Machine-learning estimates, not calculations

formula  symmetry  system  method  remark  result
CuAu-type InGaAs₂  -  Ta_Ga–Zr_In pair, ordered alloy phase  estimated HSE06  -  association energy ((Ta_Ga-Zr_In) (q = +2) formed from Ta_Ga (q = +1) + Zr_In (q = +1), positive = bound) -0.19 eV
wurtzite ZnO  P63mc  C on O's site next to Sc on Zn's site  estimated HSE06  -  association energy (neutral pair from neutral constituents, positive = bound) 1.21 eV
beta-Si3N4  P63/m  B on Si's site next to Sr on Si's site  ML-HSE06  shallow levels aren't counted  E(0/-1) - E_VBM 1.26 eV
alpha-stannous oxide  -  C_O–Mn_Sn pair  ML-predicted HSE06  shallow levels aren't counted  E(+3/+1) - E_VBM 0.37 eV
La2O3  P-3m1  Au migration by the interstitial mechanism, hexagonal, charge +3  ML-estimated r²SCAN  -  migration barrier 1.48 eV
zinc-blende boron nitride  -  interstitial ruthenium (Ruᵢ) diffusion, +2 charge state  ML-predicted r²SCAN  -  migration barrier 2.83 eV
α-quartz silicon dioxide  -  interstitial copper (Cuᵢ) diffusion, -1 charge state  ML-predicted HSE06  -  migration barrier 0.18 eV
HZO (HfZrO₄)  Pc, monoclinic  Y_Hf–V_Zr pair, ordered alloy phase  surrogate HSE06  -  association energy (Fermi level at the host's own trapped hole's level, positive = bound) 1.2 eV
wurtzite GaN  P63mc  As on N's site next to P on Ga's site  ML-estimated HSE06  -  association energy (EF at the VBM, positive = bound) 0.06 eV
GeO2  P42/mnm  P migration by the interstitial mechanism, rutile, charge +1  surrogate r²SCAN  -  migration barrier 1.49 eV
rutile SnO2  P42/mnm  Fe on Sn's site next to W on Sn's site  surrogate HSE06  -  association energy ((Fe_Sn-W_Sn) (q = +2) formed from Fe_Sn (q = 0) + W_Sn (q = +2), positive = bound) 0.3 eV
monoclinic gallia  -  Na_Ga–S_O pair  surrogate HSE06  -  association energy (EF at the CBM, positive = bound) 0.13 eV
HfO2  Pca21  La on Hf's site next to P on Hf's site  ML-HSE06  shallow levels aren't counted  E_CBM - E(+2/+1) 5.53 eV
zinc-blende gallium(III) arsenide  F4̄3m, cubic  Feᵢ–Liᵢ pair  ML-HSE06  -  association energy ((Feᵢ-Liᵢ) (q = +1) formed from Feᵢ (q = 0) + Liᵢ (q = +1), positive = bound) 0.14 eV
zinc-blende SiGe  F4̄3m, cubic  B_Ge–Mg_Ge pair, ordered alloy phase  ML-predicted HSE06  shallow levels aren't counted  E(-1/-3) - E_VBM 0.6 eV
3C-silicon carbide  -  Ga_C–O_C pair  ML-HSE06  -  association energy ((Ga_C-O_C) (q = +1) formed from Ga_C (q = -1) + O_C (q = +2), positive = bound) 1.4 eV
monoclinic zirconium oxide  P2₁/c, monoclinic  Nb_Zr–Coᵢ pair  surrogate HSE06  -  association energy ((Nb_Zr-Coᵢ) (q = +3) formed from Nb_Zr (q = +1) + Coᵢ (q = +2), positive = bound) -0.3 eV
alpha-aluminium oxide  R3̄c, rhombohedral  silicon-on-oxygen substitution neighboring an interstitial vanadium atom  ML-predicted HSE06  shallow levels aren't counted  E(+3/+2) - E_VBM 2.46 eV
IGZO (InGaZnO₄)  P2/m, monoclinic  F_O–P_In pair, ordered alloy phase  ML-HSE06  -  association energy (EF at the CBM, positive = bound) 0.53 eV
periclase (magnesia)  -  N_O–Te_O pair  ML-predicted HSE06  -  association energy ((N_O-Te_O) (q = +1) formed from N_O (q = 0) + Te_O (q = +1), positive = bound) 1.53 eV
zinc-blende aluminum arsenide  -  interstitial cadmium (Cdᵢ) diffusion, +2 charge state  estimated r²SCAN  -  migration barrier 0.65 eV
cubic BAs  F-43m  As on B's site next to interstitial Na  ML-estimated HSE06  shallow levels aren't counted  E(+3/+2) - E_VBM 0.2 eV
zinc-blende gallium(III) phosphide  F4̄3m, cubic  Lu_Ga–O_P pair  ML-predicted HSE06  -  association energy (EF at the VBM, positive = bound) 0.88 eV
2H-tungsten disulphide  -  Nb_W–Sr_W pair  ML-estimated HSE06  shallow levels aren't counted  E(-1/-2) - E_VBM 0.94 eV
zinc-blende ZnS  -  interstitial ruthenium (Ruᵢ) diffusion, +1 charge state  estimated r²SCAN  -  migration barrier 0.72 eV
diamond cubic Si  Fd-3m  Zn on Si's site next to interstitial Fe  estimated HSE06  -  association energy ((Zn_Si-Feᵢ) (q = +1) formed from Zn_Si (q = 0) + Feᵢ (q = +1), positive = bound) 1.14 eV
rhombohedral yttrium oxyfluoride  -  V_Y-mediated Ti_Y diffusion, -2 charge state  ML-HSE06  -  migration barrier 3.1 eV
sinoite (disilicon dinitride oxide)  -  N_O–Sr_Si pair  surrogate HSE06  -  association energy (neutral pair from neutral constituents, positive = bound) 1.58 eV
C  Fd-3m  As on C's site next to Na on C's site  ML-estimated HSE06  shallow levels aren't counted  E(0/-1) - E_VBM 3.02 eV
cubic gallium antimonide  -  Cl_Sb–V_Ga pair  surrogate HSE06  shallow levels aren't counted  E(0/-1) - E_VBM 0.18 eV
fluorite-type calcium fluoride  -  V_Ca-mediated Y_Ca diffusion, -1 charge state  surrogate HSE06  -  migration barrier 2.78 eV
tetragonal SrTiO3  I4/mcm  Sn on Sr's site next to interstitial Li  ML-estimated HSE06  -  association energy (EF at midgap, positive = bound) 0.18 eV